Estimates from a network trained on simulations for real and hypothetical materials

| Formula | Space group | Theory | Spontaneous magnetization [T] |
|---|---|---|---|
| ordered FeAs0.25P0.75 | Pm | ML-DFT-r2SCAN | 0.00 |